Output of a DFT surrogate for real and hypothetical materials.

CoMg5Te (space group Pmma) / ML-r2SCAN meta-GGA / shear modulus 24.0 GPa
Sn6Ni5Mg4 (space group R3m, No. 160) / ML-r2SCAN meta-GGA / shear modulus 42.3 GPa
HgTi2SrSe4 (space group Imma, No. 74) / ML-r2SCAN meta-GGA / shear modulus 23.0 GPa
Co3Ir (space group Cmmm) / ML-r2SCAN meta-GGA / shear modulus 108 GPa
Ti8C2O (space group C2/m) / ML-r2SCAN meta-GGA / shear modulus 88 GPa
K2TeP2O7 (space group P21/c, No. 14) / ML-r2SCAN+U / shear modulus 17.2 GPa
RbY3O5 (space group Pnma) / ML-r2SCAN meta-GGA / shear modulus 40.5 GPa
NiMgLa4 (space group F-43m, No. 216) / ML-DFT (PBEsol) / shear modulus 15.2 GPa